Estimated by a model fitted to DFT

Formula; Functional; Remark; W_sep [J/m²]
P-62m TaN(10-10) on R-3c Cr2O3(01-12); ML-r²SCAN+rVV10; this method failed a lab check: work of separation; 2.61
tetragonal BaSrTi₂O₆(100) [perovskite (110)] on rhombohedral NaLuS₂(101̄4); ML-r²SCAN+rVV10; -; 0.83
Fm-3m ThGe(100) on P63/mmc MoTe2(0001); ML-r²SCAN+rVV10; this method failed a lab check: work of separation; 0.67
Pnma ZrPtGe(001) on Pnma Ni2Ge(001); ML-r²SCAN+rVV10; -; 3.58
P42/mnm IrO2(100) on P63/mmc Tl(10-11); ML-r²SCAN+rVV10; -; 1.64
CsCl-type YbIn(110) on cubic Mo₃Ga(100); ML-r²SCAN+rVV10; -; 2.8
bcc Nb(100) on tetragonal TiGa₃(001); ML-r²SCAN+rVV10; -; 3.58
tetragonal Pd₄S(100) on monoclinic Pb₂O₃(100); ML-r²SCAN+rVV10; this method failed a lab check: work of separation; 1.53